A fitted model's guesses for possibly hypothetical materials (not calculations)

BaYCuTe₃ (space group No. 63), Fe_Cu defect
functional: ML-hybrid DFT (HSE06)
remark: further charges may be stable
charge-state transition level (+/0) referenced to the VBM: 0.67 eV

Y₂₀Mg₄Zn₆S₅ (space group No. 217), (110) face
functional: ML-DFT (r2SCAN)
work function φ: 3.26 eV

K₅Ac₂Zn₂Cu₃C₃O₁₅ (space group No. 2)
functional: ML-r²SCAN+U
bulk elastic modulus: 55 GPa

Co8Al2Pt (space group C2/m)
functional: ML-hybrid DFT (HSE06)
predicted energy band gap: 0.00 eV

interface between Hf₄CuSi₄ and GaN(0001)
functional: ML-r²SCAN with HSE06 band edges
remark: this method failed a lab check
electron injection barrier: 0.33 eV

Mn₁₃Cr₄Sb₂Ge₂O₂₈ (space group No. 12)
functional: ML-r²SCAN+U
CBM effective mass: 0.56 m0

K4RbPO4 (space group P21/c)
functional: ML-TASK
predicted energy band gap: 2.18 eV

GaAs0.0625Sb0.9375/InP on In0.375Al0.625As(001)
functional: ML-HSE06 with spin–orbit coupling
remark: this method failed a lab check
valence-band offset (first layer minus the second layer): 1.27 eV

MnSnW₂F₁₂ (space group No. 146), (101̄4) face, from the bulk band edges
functional: ML-r²SCAN+U
ionization potential (IP): 6.62 eV

CaCoPd4AuSn (space group Pmmn)
functional: ML-DFT (r2SCAN)
G: 36.1 GPa

monolayer Sb2Te3 on Ru(10-10)
functional: ML-r²SCAN+rVV10
unrelaxed interfacial cleavage energy: 3.45 J/m^2

amorphous Mg71Al16As8Ta5 oxide
functional: ML-hybrid DFT (HSE06)
remark: a learned potential made the glass
predicted E_gap (incl. tail states): 4.64 eV

Y₂Al₂P (space group No. 15)
functional: ML-DFT (r2SCAN)
predicted energy band gap: 0.00 eV

amorphous SiO₂/HfO₂ with a dipole layer of Bi oxide (10.9×10¹⁴ cations/cm²)
functional: ML-DFT (r2SCAN)
remark: a learned potential made the glass; this method failed a lab check; the HfO2 is largely crystalline
shift in threshold voltage: -0.719 V

amorphous SiSbTeS (atomic ratio Si:Sb:Te:S = 14:13:7:66)
functional: ML-r²SCAN+D3
remark: a learned potential made the glass
energy of formation: -0.30 eV atom⁻¹

GeAsGa (space group C2)
functional: ML-r²SCAN+rVV10
hole effective mass m_h*: 0.33 m0

ZnH(OH) (space group P21), H and Zn on each other's sites, charge: 0
functional: ML-DFT (r2SCAN)
ΔE for site exchange of a nearby atom pair: 1.01 eV

interface between Eu and 4H-SiC(0001)
functional: ML-r²SCAN with HSE06 band edges
remark: this method failed a lab check
electron injection barrier: 0.94 eV

Ba₂LaSi₂P₈ (space group No. 100), Si–La exchange defect, charge: 0
functional: ML-r²SCAN+U
ΔE for site exchange of a nearby atom pair: 3.20 eV

ZnSi₂C₂ (space group No. 160), (101̄4) face
functional: ML-DFT (r2SCAN)
surface energy σ: 1.64 J/m^2

YAl₂Ge₂ (space group No. 164)
functional: ML-DFT (r2SCAN)
remark: without LO-TO splitting
highest phonon wavenumber at q = 0 (without LO–TO splitting): 300 1/cm

CaI₂(0001) [P3̄m1] covered by Ni₂Si(100) [Pnma]
functional: ML-r²SCAN+rVV10
remark: this method failed a lab check
work of separation: 0.50 J/m^2

Cu₂SnTe₃(010) [Imm2]/Ca₃BN₃(110) [P4/mmm] contact
functional: ML-r²SCAN+rVV10 with HSE06 band edges
remark: this method failed a lab check
electron injection barrier: 0.81 eV

GdSnO₃ (space group No. 62)
functional: ML-r²SCAN+U
remark: without LO-TO splitting
highest phonon wavenumber at q = 0 (without LO–TO splitting): 614 1/cm

amorphous Ge25Sb37Se30S8
functional: ML-r²SCAN+rVV10
remark: a learned potential made the glass
mass density: 5.15 g cm⁻³

Sr2Co2O5 (space group P1)
functional: ML-r²SCANh
remark: without LO-TO splitting
highest phonon wavenumber at q = 0 (without LO–TO splitting): 707 1/cm

ThTi (space group No. 221), (210) face
functional: ML-r²SCAN+rVV10
surface energy σ: 1.49 J/m^2

AlSb(100) [F4̄3m]/Cu₂MgSiSe₄(010) [Pmn2₁] stack
functional: ML-r²SCAN+rVV10 with HSE06 band edges
valence-band offset (film minus the substrate): 1.25 eV

Ta₂Zr₃Os (space group No. 194), (0001) face
functional: ML-DFT (r2SCAN)
work function φ: 3.43 eV

silicon nitride (space group No. 227), Nb_Si defect
functional: ML-r²SCAN with HSE06 band edges
remark: further charges may be stable
charge-state transition level (0/-) referenced to the VBM: 4.30 eV

ScNiBAl (space group No. 59)
functional: ML-r²SCAN, quasi-harmonic to first order
mean linear thermal expansion coefficient at 300 K from r2SCAN: 9.2 10⁻⁶/K

Zn₂GeO₃ (space group No. 226)
functional: ML-r²SCAN, quasi-harmonic to first order
mean linear thermal expansion coefficient at 300 K from r2SCAN: 7.2 10⁻⁶/K